Estimates, from a fitted model

Columns: ML-estimated band gap energy [electron volts]; ML-estimated Debye temperature [K]
P3Se4 2.42, 178
AlTe₄SiAg (#82) 1.75, 189
KTbSe2 3.02, 236
Cd₀.₈₅Yb₀.₁₅Br₂ 3.64, 143
C₀.₉₇Si₀.₀₃ 4.77, 1916
InGaS₀.₇₅Se₂.₂₅ 2.26, 210
Ca0.0284Cd2.8116O4 2.45, 313
BiTeCl₀.₁₅Br₀.₈₅ 0.61, 137
Bi₁.₉₅Sb₀.₀₅YO₄Cl 2.43, 298
Sb₁₁(CuO₁₅)₂ 2.81, 492
Ba₀.₁Eu₀.₉O 1.22, 333
Ti₂SN₂ 1.57, 610
Sr₂H₃F 3.39, 384
Li₂Sr₀.₉₉Ta₂Fe₀.₀₁O₇ 3.71, 474
ScZnAsO (#129) 1.53, 333
K₃Sb₁₁ 0.70, 152
Rb₀.₂Tl₀.₈PbI₃ 2.17, 100
Nb₂Sn₂O₅.₉₅Se₁.₀₅ 1.74, 317
KGeAs 0.88, 257
Sb₀.₆₂Bi₀.₃₈SI 1.70, 145
Ce6Cd2Ni3N6O8 1.53, 372
Cs₀.₉₅Rb₀.₀₅SrBr₃ (#62) 6.27, 137
ClBr 2.50, 128
HY₃SBr₂Si 1.13, 283
MgLa₂Ti₃O₁₀ 3.41, 524
LiIn₀.₉₈Nd₀.₀₂Te₂ 1.78, 172
In₀.₀₆Ga₀.₉₄As 1.32, 333
ErSeBr₀.₃Cl₀.₇ 2.88, 187
Mn₃Bi₂SO₁₀ 2.40, 320
Sr₄Co₃S₁₀ 0.99, 277
K₄PbI₆ 3.23, 117
K3BAs2 1.96, 181